| Crystal | Space group | Method | Ratio of bulk to shear moduli (K/G) |
|---|---|---|---|
| Sn4AgPd2 | R-3m | ML-r²SCAN | 3.86 |
| Sr3Pt4Si2 | C2/m | ML-r²SCAN | 3.02 |
| Sr2MgAs2 | Cmc21 | ML-r2SCAN+rVV10 | 1.55 |
| W<sub>4</sub>Nb | C2/m, #12 | ML-r²SCAN | 2.17 |
| RhTa<sub>2</sub>CaO<sub>6</sub> | P2<sub>1</sub>/c, #14 | ML-r²SCAN | 2.42 |
| Mn<sub>3</sub>K<sub>2</sub>Cs<sub>4</sub>F<sub>15</sub> | P4<sub>3</sub>2<sub>1</sub>2, #96 | ML-r2SCAN+U | 2.05 |
| Cu<sub>4</sub>PdTa | F-43m, #216 | ML-r²SCAN | 2.26 |
| Pt<sub>8</sub>YBaB<sub>2</sub> | P6/mmm, #191 | ML-r²SCAN | 2.85 |
| Al<sub>2</sub>Nb<sub>3</sub>HfC<sub>2</sub> | P3m1, #156 | ML-r²SCAN | 1.45 |
| Ga<sub>2</sub>Mg<sub>5</sub>Se<sub>7</sub>S | I-42m, #121 | ML-r2SCAN+rVV10 | 2.73 |
| GeZn<sub>2</sub>Sb<sub>2</sub> | I4/mmm, #139 | ML-r²SCAN | 2.74 |
| Ru<sub>2</sub>NiB<sub>2</sub> | P4/mbm, #127 | ML-r²SCAN | 2.27 |